Approximate values: calculated results with some random noise added.

The value we adopt for the approximate r2SCAN+rVV10 with HSE06 band edges hole barrier from the lower sheet into the upper of WSTe on HfSeS (remark: unreliable, as it has next to no gap; this method failed a lab check: barrier for holes) is about -1.1 eV.
When MgBr₂/WSe₂ bilayer (remark: this method failed a lab check: barrier for holes) is treated with approximate r2SCAN+rVV10 with HSE06 band edges, the hole barrier from the lower sheet into the upper is about 2.62 eV.
Approximate r2SCAN+rVV10 with HSE06 band edges puts the hole barrier from the lower sheet into the upper for PtO2 on SnSb2Te4 (remark: this method failed a lab check: barrier for holes) at about 2.3 eV.
If approximate r2SCAN+rVV10 with HSE06 band edges is used for SnSe2 on In2Se3-oct (remark: this method failed a lab check: barrier for holes), the resulting hole barrier from the lower sheet into the upper is about -0.33 eV.
If you need the hole barrier from the lower sheet into the upper for InSe/Bi₂Te₂S bilayer (remark: this method failed a lab check: barrier for holes), approximate r2SCAN+rVV10 with HSE06 band edges gives about 0.50 eV.
The hole barrier from the lower sheet into the upper for HfS₃/SnS bilayer (remark: this method failed a lab check: barrier for holes), according to approximate r2SCAN+rVV10 with HSE06 band edges, is 1.7 eV.
The hole barrier from the lower sheet into the upper for InSe/PtTeS bilayer (remark: this method failed a lab check: barrier for holes), according to approximate r2SCAN+rVV10 with HSE06 band edges, is about -0.23 eV.
Entry for ZrSe₂/WSeS bilayer (remark: this method failed a lab check: barrier for holes): approximate r2SCAN+rVV10 with HSE06 band edges hole barrier from the lower sheet into the upper = 0.41 eV.
Based on approximate r2SCAN+rVV10 with HSE06 band edges, the hole barrier from the lower sheet into the upper for BiOCl/GaS bilayer (remark: this method failed a lab check: barrier for holes) is estimated at 1.3 eV.
